Surrogate-model predictions

formula  space group  system  method  result
beta-silicon nitride  -  O-S pair (O(N)–S(N))  ML-estimated DFT-HSE06  binding energy for EF at the VBM (energy released on pairing) -0.46 eV
zinc-blende cadmium telluride  F4̄3m  Ca-Cu pair (Ca(Cd)–Cuᵢ)  estimated DFT-HSE06  binding energy for (Ca(Cd)–Cuᵢ)• from Ca(Cd)× + Cuᵢ• (energy released on pairing) 0.12 eV
4H-silicon carbide  -  O-Pd pair (O(C)–Pd(Si))  surrogate DFT-HSE06  binding energy for (O(C)–Pd(Si))× from O(C)• + Pd(Si)′ (energy released on pairing) 3.1 eV
baddeleyite-type hafnium oxide  -  Nb-Ti pair (Nb(Hf)–Ti(Hf))  surrogate DFT-HSE06  binding energy for (Nb(Hf)–Ti(Hf))•• from Nb(Hf)• + Ti(Hf)• (energy released on pairing) -0.1 eV
wurtzite aluminum nitride  -  Sb-Sc pair (Sb(Al)–Sc(Al))  ML-DFT-HSE06  binding energy for EF at the CBM (energy released on pairing) 0.56 eV
zinc-blende Si₀.₅Ge₀.₅  -  Sb-H pair (Sb(Si)–Hᵢ), ordered alloy  ML-estimated DFT-HSE06  binding energy for (Sb(Si)–Hᵢ)•• from Sb(Si)• + Hᵢ• (energy released on pairing) -0.32 eV
bixbyite indium oxide  -  C-O pair (C(O)–Oᵢ)  ML-predicted DFT-HSE06  binding energy for (C(O)–Oᵢ)•••• from C(O)•••• + Oᵢ× (energy released on pairing) 3.01 eV
rutile (titanium dioxide)  -  Si-Mn pair (Si(Ti)–Mnᵢ)  ML-predicted DFT-HSE06  binding energy for Fermi level at the host's own trapped hole's level (energy released on pairing) 0.49 eV
diamond-cubic germanium  Fd3̄m  Zn-vacancy pair (Zn(Ge)–V(Ge))  surrogate DFT-HSE06  binding energy for EF at the VBM (energy released on pairing) 1.34 eV
C (carbon)  Fd3̄m  Ba-Si pair (Ba(C)–Si(C))  estimated DFT-HSE06  binding energy for (Ba(C)–Si(C))′′ from Ba(C)′′ + Si(C)× (energy released on pairing) -1.08 eV
antiferrodistortive strontium titanate  -  Y-O pair (Y(Ti)–Oᵢ)  ML-estimated DFT-HSE06  binding energy for (Y(Ti)–Oᵢ)′′′ from Y(Ti)′ + Oᵢ′′ (energy released on pairing) 0.2 eV
Si2N2O  Cmc21  Mo on Si's site next to Na on Si's site  ML-predicted DFT-HSE06  binding energy for (Mo(Si)–Na(Si))′ from Mo(Si)× + Na(Si)′ (energy released on pairing) 2.4 eV
zinc-blende GaAs  F-43m  interstitial Cl next to interstitial H  ML-estimated DFT-HSE06  binding energy for EF at midgap (energy released on pairing) 1.03 eV
InGaZnO₄ (IGZO)  P2/m  Al-Li pair (Al(Ga)–Liᵢ), ordered alloy  surrogate DFT-HSE06  binding energy for (Al(Ga)–Liᵢ)• from Al(Ga)× + Liᵢ• (energy released on pairing) 0.02 eV
silicon-I  -  Ni-Ni pair (Niᵢ–Niᵢ)  estimated DFT-HSE06  binding energy for (Niᵢ–Niᵢ)× from Niᵢ× + Niᵢ× (energy released on pairing) 0.12 eV
wurtzite GaN  P63mc  Ca on Ga's site next to La on Ga's site  ML-DFT-HSE06  binding energy for (Ca(Ga)–La(Ga))′ from Ca(Ga)′ + La(Ga)× (energy released on pairing) -0.03 eV